Predictions of a model fitted to DFT for possibly hypothetical materials (not simulated directly)

Within ML-r2SCAN with HSE06 band edges, a substitutional beryllium impurity at the boron site in rhombohedral Ba6SrZr(BO3)6 (space group R-3, rhombohedral) (remark: further charges may be stable) is found to have an E(0/−1) - E_VBM of 1.38 eV.
A substitutional chromium impurity at the germanium site in orthorhombic Ga2GeO5 (space group Pnma, orthorhombic) was studied in ML-r2SCAN with HSE06 band edges (remark: further charges may be stable), where its E(0/−1) - E_VBM equals 3.51 eV.
A substitutional nitrogen impurity at the oxygen site in orthorhombic SrInGaO4 (space group Pnma, orthorhombic) was studied in ML-r2SCAN with HSE06 band edges (remark: further charges may be stable), where its E(0/−1) - E_VBM equals 2.13 eV.
A substitutional nickel impurity at the magnesium site in tetragonal Mg2Zn3SeS4 (space group I-4m2, tetragonal) was studied in ML-HSE06 (remark: further charges may be stable), where its E(0/−1) - E_VBM equals 2.52 eV.